Output of a DFT surrogate (not simulated directly)

Compound; Space group; Functional; Lattice vibrational free energy at 100 K [meV/atom]
Zn₂RbSb₃; Pbcn, no. 60; ML-r2SCAN; 10.6
TlRhO2; R-3m; ML-r2SCAN; 51.9
ZrB₂Br₈; Pmmn, no. 59; ML-r2SCAN+U; 29.8
IrAuScO₆; P3̄1c, no. 163; ML-r2SCAN; 64.2
Bi₃Cd₂Al₆CaP₅; Cc, no. 9; ML-r2SCAN; 35.7
Ga₇Mg₅O₁₆; P2/m, no. 10; ML-r2SCAN; 68.9
TbSi₅S₈; Pnn2, no. 34; ML-r2SCAN+rVV10; 48.5
Ca₂GeP₅; Cm, no. 8; ML-r2SCAN+rVV10; 41.1
MoAg₄O₄; I4̄, no. 82; ML-r2SCAN; 38.6
MnCdMg₂S₄; I4̄2m, no. 121; ML-r2SCAN; 36.8
ordered Mg₀.₂Zn₀.₁₅Cd₀.₆Hg₀.₀₅Te; P1, no. 1; ML-r2SCAN; 11.0
HZr₂P₃O₁₂; Fmm2, no. 42; ML-r2SCAN; 102.2